Compound; Symmetry; Case; Method; Result
GdZr2ScTa4O17; Imm2; O vacancy hopping, ion charge: -2, path: the easiest; ML-r2SCAN on a learned potential's paths; activation barrier for hopping 0.61 eV
Rb2Cu2PuS4; C2/m; -; ML-DFT (r2SCAN); predicted E_g 0.16 eV